ML-r2SCAN predicts that YRuCu3 (C2/m) has an imaginary part of the interband dielectric function at 1.25 eV of 33.1.

ML-r2SCAN predicts that the (100) surface of Nb5Hf4 (I4/m) has a direction-averaged surface stress (tensile positive) of 1.70 N/m.

ML-r2SCAN+rVV10 predicts that 64SiO₂–23GeO₂–13ZrO₂ glass (mol%) (remark: a learned potential made the glass) has an average cation CN of 4.16.

ML-r2SCAN+rVV10 predicts that Ge₁₈H₄₂Y₄O₄ (No. 2) has a mean sound speed of 1.99 km/s.